Estimates for ideal, clean interfaces

Q: What does surrogate r2SCAN+rVV10 give for Sc₂C(10-10) (P-3m1) on top of Pt₂Ge(10-10) (P-62m)?
A: The W_sep is 3.73 J m-2.

Task: estimate the surrogate r2SCAN+rVV10 result for Y₅Ge₃(10-10) (P6₃/mcm) on top of Cs₂HgO₂(001) (I4/mmm) (remark: this method failed a lab check: work of separation).
Answer: W_sep 1.16 J m-2

Task: estimate the surrogate r2SCAN+rVV10 result for P63/mmc Zr(0001) on Pm-3m Pd3Sn(100).
Answer: W_sep 4.8 J m-2

Task: estimate the surrogate r2SCAN+rVV10 result for Y₂BiO₂(001) (I4/mmm) on top of V₃B₄(001) (Immm).
Answer: W_sep 2.55 J m-2

Q: What does surrogate r2SCAN+rVV10 give for Pnnm CrB4(101) on P-4m2 AlGaAs2(112) [zincblende (110)] (remark: this method failed a lab check: work of separation)?
A: The W_sep is 1.68 J m-2.

Task: estimate the surrogate r2SCAN+rVV10 result for Al(110) (Fm-3m) on top of TaO₂(110) (P4₂/mnm).
Answer: W_sep 1.58 J m-2

Task: estimate the surrogate r2SCAN+rVV10 result for CrO₂(100) (P4₂/mnm) on top of GdAlO₃(001) (Pnma) (remark: this method failed a lab check: work of separation).
Answer: W_sep 2.52 J m-2

Q: What does surrogate r2SCAN+rVV10 give for P63/mmc MoSe2(0001) on Pnma BaCu2Se2(001)?
A: The W_sep is 0.38 J m-2.

Task: estimate the surrogate r2SCAN+rVV10 result for Ru₂Si(010) (Pnma) on top of FeCo(110) (Pm-3m).
Answer: W_sep 4.62 J m-2

Task: estimate the surrogate r2SCAN+rVV10 result for TbHg(100) (Pm-3m) on top of SrNb₄O₆(001) (P4/mmm).
Answer: W_sep 2.32 J m-2

Task: estimate the surrogate r2SCAN+rVV10 result for InSe(0001) (P6₃/mmc) on top of CaBr₂(010) (Pnnm).
Answer: W_sep 0.13 J m-2

Task: estimate the surrogate r2SCAN+rVV10 result for TaAs(001) (I4₁md) on top of Pt₂Ge(10-10) (P-62m).
Answer: W_sep 4.49 J m-2